1. Mo in the Co matrix (T = 750 K): ML-r²SCAN free energy of segregation to grain boundaries -0.28 eV
2. Mg in Ni at 750 K: ML-r²SCAN free energy of segregation to grain boundaries -0.55 eV
3. N in the Ni matrix (T = 800 K): ML-r²SCAN free energy of segregation to grain boundaries -0.81 eV
4. P in the Co matrix (T = 600 K): ML-r²SCAN free energy of segregation to grain boundaries -0.87 eV
5. S in Pt at 900 K: ML-r²SCAN free energy of segregation to grain boundaries -1.14 eV
6. V in Ir at 700 K: ML-r²SCAN free energy of segregation to grain boundaries -0.14 eV
7. N in Al at 800 K: ML-r²SCAN free energy of segregation to grain boundaries -0.32 eV
8. B in the W matrix (T = 900 K): ML-r²SCAN free energy of segregation to grain boundaries -3.38 eV